Within ML-HSE06 + SOC, Hg0.5625Cd0.4375S/Al0.75Ga0.25As on Hg0.25Mg0.75Se(001) (remark: this method failed a lab check) is found to have a CBO (Al0.75Ga0.25As relative to Hg0.5625Cd0.4375S) of 1.24 eV.
Within ML-r2SCAN+U, CoMgCaF6 in P-31c, #163 is found to have an electron effective mass of 48 mₑ.
the BaRh2Se4O12(011) surface in P2/c, #13 (from the bulk band edges) was studied in ML-DFT-r2SCAN, where its VBM depth below vacuum equals 5.51 eV.
glassy Si0.86Ba0.14OxNy (N/(N+O) = 0.33) was studied in ML-r2SCAN with HSE06's shift (remark: a learned potential made the glass; this method failed a lab check), where its estimated Tauc bandgap Eg equals 5.21 eV.
a film of R-3c Ga2O3(0001) on P6_3/mmc Ti3SiC2(0001) was studied in ML-r2SCAN+rVV10 (remark: this method failed a lab check), where its separation work equals 3.33 J/m^2.
Within ML-r2SCAN, with HSE06's ε∞, Ta2CoMg2O8 in C2/c, #15 is found to have an εs of 14.5.
Within ML-DFT-r2SCAN, glassy In0.42Zn0.38Ga0.2O1.31 (remark: a learned potential made the glass) is found to have a static k value of 14.2.
Within ML-r2SCAN with HSE06 band edges, ScPd on ZnO(000-1) (remark: this method failed a lab check) is found to have a barrier height ΦBn of -0.04 eV.
Within ML-r2SCAN+rVV10, Sn(100) on a FeB-type TiB(210) substrate (remark: this method failed a lab check) is found to have an ideal work of separation (W_sep) of 2.21 J/m^2.
Within ML-r2SCAN with HSE06's shift, amorphous Ge31Sb28As6Se35 (remark: a learned potential made the glass; this method failed a lab check) is found to have an estimated Tauc bandgap Eg of 0.52 eV.
Within ML-RPBE, the (001) surface of Ir6VAl5 in P4/mmm is found to have an Ead of H using RPBE of -0.51 eV.
Within ML-DFT-r2SCAN, the a-Al2O3/Y3Al interface (remark: a learned potential made the glass) is found to have an ideal work of separation with unrelaxed surfaces of 3.65 J/m^2.
MgB2C2 in Pmmn, #59 (temperature: 300) was studied in ML-DFT-r2SCAN, where its direction-averaged phonon thermal conductivity of the isotopically pure crystal at 300 K from the Boltzmann transport equation with r2SCAN equals 54 W/m·K.
Within ML-r2SCAN+rVV10, a film of P-4m2 AlGaAs2(100) [zincblende (110)] on Fm-3m CeO2(111) (remark: this method failed a lab check) is found to have a separation work of 1.65 J/m^2.
CoCa2 in Pnma, #62 was studied in ML-r2SCAN, from the Fermi surface, where its average unscreened plasma frequency equals 1.77 eV.
A scandium-on-magnesium substitution in Al2MgC2 in P-3m1, #164 (in the growth regime where the defect forms most readily) was studied in ML-r2SCAN with HSE06 band edges (remark: further charges may be stable), where its formation energy ΔEf with the Fermi level at the center of the bandgap equals 0.62 eV.
Within ML-r2SCAN with HSE06 band edges, LaOs2 on GaN(000-1) (remark: this method failed a lab check) is found to have a barrier height ΦBn of 1.44 eV.
Within ML-r2SCAN+rVV10 with HSE06 band edges, the P4_2/mnm SnO2(100)/Fm-3m TbN(100) interface (remark: 4f levels left out) is found to have a VBO (SnO2 relative to TbN) of -3.21 eV.
CuZn(110) on a rock salt-type BaO(110) substrate was studied in ML-r2SCAN+rVV10 with HSE06 band edges, where its barrier height ΦBn equals 0.77 eV.
Within ML-DFT-r2SCAN, Ru2Zn7Al7Pa in Pm, #6 is found to have a bulk modulus of 116 GPa.
SnEuTlTe3 in Cmcm, #63 was studied in ML-DFT-HSE06, where its estimated band gap Eg equals 0.00 eV.
A carbon-on-nitrogen substitution in beta-zirconium nitride bromide was studied in ML-r2SCAN+rVV10 with HSE06 band edges (remark: further charges may be stable), where its trap level Et − Ev (0/−) equals 0.94 eV.
Within ML-r2SCAN+rVV10, YOI in P4/nmm is found to have a hole effective mass mh* of 0.85 mₑ.
Within ML-DFT-r2SCAN, the NbLiN2(10-1) surface in P2/c, #13 is found to have a VBM depth below vacuum of 5.06 eV.